## hexagonal Cd2CaP (space group P6_3/mmc, hexagonal)
ML-r2SCAN+rVV10 results
enthalpy of formation: -0.58 eV/atom

## orthorhombic Sc2SiGe (space group Cmcm, orthorhombic), (111) slab
ML-r2SCAN results
WF: 4.08 eV